## non-crystalline In-Si-Ge-O (cation ratio In:Si:Ge = 59:30:11)
ML-r2SCAN results
remark: a learned potential made the glass
static dielectric constant: 11.1

## SrTa4O11 (P6322)
ML-r2SCAN results
electronic permittivity by r2SCAN: 4.76

## Cs2NaYBr6 (Fm-3m)
ML-r2SCAN+rVV10 results
mean electron effective mass: 1.82 m_e

## CsKTlRe₂TcO₁₂ (I4₁/a, No. 88)
ML-r2SCAN results
estimated band gap: 3.17 eV

## Ba4GaSbO8 (Cmmm)
ML-r2SCAN results
remark: without LO-TO splitting
highest zone-center phonon frequency: 676 cm-1

## Ca₆InN₅ (P6₃/mcm, No. 193), In-on-Ca antisite
ML-DD-RSH-CAM results
remark: further charges may be stable
transition level above valence band (+1/0): 1.93 eV

## Zr₆Ta₂Se (Fm3̄m, No. 225), (211)-oriented surface
ML-r2SCAN results
surface energy: 1.63 J/m2

## Cu₃Au(111) bonded to ζ-Fe2N-structured W₂C(111)
ML-r2SCAN+rVV10 results
remark: this method failed a lab check
work of separation: 3.04 J/m²

## amorphous iron-nickel-cobalt-boron (60 at.% Fe, 19 at.% Ni, 13 at.% Co and 8 at.% B)
ML-r2SCAN results
remark: a learned potential made the glass
density: 7.91 g/cm³

## CoAl₇Te₁₂ (R3̄, No. 148), Fe-for-Co substitution, growth conditions most conducive to defect formation
ML-r2SCAN with HSE06 band edges results
remark: further charges may be stable
formation energy with Fermi level in mid gap: 0.22 eV

## Er₃SnB (Pm3̄m, No. 221)
ML-r2SCAN results
formation energy: -0.62 eV/atom

## non-crystalline Al₂₇.₄Si₁₂.₉O₄₅.₄N₁₄.₃
ML-r2SCAN results
remark: a learned potential made the glass
formation energy: -2.54 eV/atom